Ca on AlGaN2(000-1) by ML-r2SCAN with HSE06 band edges (remark: this method failed a lab check) => electron barrier 2.03 eV
Nb3Ir on Si(001), with segregated In by ML-r2SCAN with HSE06 band edges (remark: this method failed a lab check) => electron barrier 0.44 eV
6H-SiC(000-1) with an ErSi overlayer by ML-r2SCAN with HSE06 band edges (remark: this method failed a lab check; 4f levels left out) => electron barrier 2.01 eV
GaN(0001) with a La3S4 overlayer by ML-r2SCAN with HSE06 band edges (remark: this method failed a lab check) => electron barrier 0.07 eV
LaPd5 on Si(111), with segregated Hf by ML-r2SCAN with HSE06 band edges (remark: this method failed a lab check) => electron barrier 0.51 eV
ZrVSi on 3C-SiC(110) by ML-r2SCAN with HSE06 band edges (remark: this method failed a lab check) => electron barrier 0.52 eV
Ge(110) with a TaNi2Ga overlayer by ML-r2SCAN with HSE06 band edges (remark: this method failed a lab check) => electron barrier 0.48 eV
c-BN(110) with an YPt2 overlayer by ML-r2SCAN with HSE06 band edges (remark: this method failed a lab check) => electron barrier 2.53 eV